Estimated by a model fitted to DFT

Calculations on a vacant Si site with a single Ag atom replacing Si as its nearest neighbour in c-Si with surrogate HSE06 yield a binding energy of the +1 complex of 3.01 eV.

With ML-HSE06, we obtain for a complex of As occupying one C site and one N atom in an interstitial position at nearest-neighbour separation in diamond (remark: shallow levels aren't counted) a +1/0 ionization level above the VBM of 1.79 eV.

With ML-HSE06, we obtain for a single Ge atom replacing Al directly beside the As-on-N substitution in wurtzite AlN (P63mc) (remark: shallow levels aren't counted) a transition level for +2/+1 relative to the VBM of 0.55 eV.

With surrogate HSE06, we obtain for Fe_Zr + V_Zr complex [-4] in ZrO2 (P42/nmc) (tetragonal) an energy barrier for diffusion (excluding formation) of 2.81 eV.